ML estimates for materials that may not exist (not first-principles results)

ML-r2SCAN meta-GGA run on V3MoNb2 (P4/mmm) finished: longitudinal sound speed = 5.34 km/s
ML-r2SCAN meta-GGA run on PdBa (Pnma) finished: longitudinal sound speed = 2.91 km/s
ML-r²SCAN+U run on GeNbO4 (C2/m) finished: longitudinal sound speed = 7.56 km/s
ML-r2SCAN meta-GGA run on Mg3Pd4Ta4 (Immm) finished: longitudinal sound speed = 4.33 km/s
ML-r2SCAN meta-GGA run on Ba5GdGa3B6Rh12 (I4/mmm) finished: longitudinal sound speed = 4.33 km/s
ML-r2SCAN meta-GGA run on ordered ZrCuGe₀.₅Si₀.₅S (P2/m) finished: longitudinal sound speed = 5.95 km/s
ML-r2SCAN meta-GGA run on Ca2ZnIn3 (Cm) finished: longitudinal sound speed = 4.03 km/s
ML-r2SCAN meta-GGA run on AgIr₂Ge (P1̄) finished: longitudinal sound speed = 4.27 km/s
ML-r2SCAN meta-GGA run on Zn₂Rh₄MnMg (P4/mmm) finished: longitudinal sound speed = 5.47 km/s
ML-r2SCAN meta-GGA run on ZnRh₄Ti₂Pd (R3̄m) finished: longitudinal sound speed = 5.57 km/s
ML-r2SCAN meta-GGA run on PtBaGeSb₂ (I4mm) finished: longitudinal sound speed = 3.72 km/s
ML-r2SCAN meta-GGA run on FePtPZn (I-4m2) finished: longitudinal sound speed = 4.56 km/s